Estimated by a model fitted to DFT

formula	functional	work of interfacial separation [J/m^2]
Nb₃Pt(100)/NbPd₃(001) stack	surrogate r2SCAN+rVV10	4.73
BaHCl(001)/Zr₃GeO₈(001) stack	surrogate r2SCAN+rVV10	0.44